cubic beryllium selenide (BeSe) in F4̄3m, (331) facet, from the bulk band edges by ML-DFT-r2SCAN -> CBM depth below vacuum 3.0 eV
LaMgAuSn2 in I-4m2 by ML-DFT-r2SCAN -> R(633 nm) 51 %
monoclinic CsAgV₂O₆ in P2₁/c by ML-DFT-r2SCAN -> elastic constant C66 15 GPa
ZrNiAg in P4/nmm by ML-DFT-r2SCAN -> incompressibility K 135 GPa